Surrogate-model predictions

{"compound": "Pm-3m SrTiO3(100) on Pca21 PtGeSe(010)", "method": "estimated r2SCAN+rVV10", "interfacial work of separation [J m⁻²]": 0.6}
{"compound": "CoGe (100)/MnSe (100) interface", "method": "estimated r2SCAN+rVV10", "remark": "this method failed a lab check: work of separation", "interfacial work of separation [J m⁻²]": 1.28}
{"compound": "Fm-3m Pt(111) on I41/amd Mg2NF(100)", "method": "estimated r2SCAN+rVV10", "remark": "this method failed a lab check: work of separation", "interfacial work of separation [J m⁻²]": 2.06}
{"compound": "R-3m Y2C(0001) on Pnma BaBr2(101)", "method": "estimated r2SCAN+rVV10", "remark": "this method failed a lab check: work of separation", "interfacial work of separation [J m⁻²]": 0.81}